ML-r²SCAN+rVV10 predicts that Al₄SnTe₇ (space group Pmn2₁) has an average volume per atom of 33.8 Å3/atom.

ML-r2SCAN meta-GGA predicts that InCu₄₈Zn₁₅ (space group Fmm2) has an average volume per atom of 12.1 Å3/atom.